In3NTe3 (P21/c, monoclinic) by ML-r²SCAN -> ΔE(VB1–VB2) 0.005 eV
KBa2ReO6 (Pmn21, orthorhombic) by ML-r²SCAN -> ΔE(VB1–VB2) 0.001 eV
YSc2InGe2O10 (C2/m, monoclinic) by ML-r²SCAN -> ΔE(VB1–VB2) 0.033 eV
KNaSeF6 (P312, trigonal) by ML-r²SCAN -> ΔE(VB1–VB2) 2.206 eV
RbAg5F6 (C2/m) by ML-r²SCAN -> ΔE(VB1–VB2) 0.016 eV
Cs2Au2ZrO4 (C222) by ML-r²SCAN+rVV10 -> ΔE(VB1–VB2) 0.214 eV
K2SiS2Se (C2/m) by ML-r²SCAN+rVV10 -> ΔE(VB1–VB2) 0.045 eV
Ba3SiAg6Ge2Se12 (Cc, monoclinic) by ML-r²SCAN+rVV10 -> ΔE(VB1–VB2) 0.532 eV